Task: estimate the ML-r2SCAN with HSE06 band edges result for a Mg substitutional on Er in NaErO2 [C2/c] (defect formation energy minimized over growth conditions) (remark: further charges may be stable).
Answer: E_form (E_F at midgap) -0.44 eV

Q: What does ML-r2SCAN+rVV10 with HSE06 band edges give for a Ba substitutional on Rb in RbAuTe2 [P4/mbm] (defect formation energy minimized over growth conditions) (remark: further charges may be stable)?
A: The E_form (E_F at midgap) is 0.36 eV.

Task: estimate the ML-r2SCAN with HSE06 band edges result for a F-site vacancy in KHfSe2F [P2_1/m] (defect formation energy minimized over growth conditions) (remark: further charges may be stable).
Answer: E_form (E_F at midgap) -0.14 eV

Q: What does an ML model of the study of a defect (r2SCAN, against HSE06's band edges, with one trapped carrier's self-interaction removed) give for a La substitutional on Ba in Ba3SnO4 [Pmn2_1] (remark: further charges may be stable)?
A: The defect formation energy E_f (E_F at midgap, most favorable chemical potentials) is -0.10 eV.

Task: estimate the ML model of the study of a defect (r2SCAN, against HSE06's band edges, with one trapped carrier's self-interaction removed) result for a P substitutional on S in Tl2CdSiS4 [I-42m] (remark: further charges may be stable).
Answer: defect formation energy E_f (E_F at midgap, most favorable chemical potentials) 0.86 eV

Q: What does ML-r2SCAN+rVV10 with HSE06 band edges give for an Y-site vacancy in Ba2YAlSe5 [Cmc2_1] (defect formation energy minimized over growth conditions) (remark: further charges may be stable)?
A: The E_form (E_F at midgap) is 1.77 eV.

Q: What does ML-r2SCAN+rVV10 with HSE06 band edges give for a native Se interstitial in LiCuMgSiSe4 [I-4] (defect formation energy minimized over growth conditions) (remark: further charges may be stable)?
A: The E_form (E_F at midgap) is 1.78 eV.

Task: estimate the ML-r2SCAN+rVV10 with HSE06 band edges result for a Li substitutional on Cd in CdInAlSe4 [I-4] (defect formation energy minimized over growth conditions) (remark: further charges may be stable).
Answer: E_form (E_F at midgap) 0.32 eV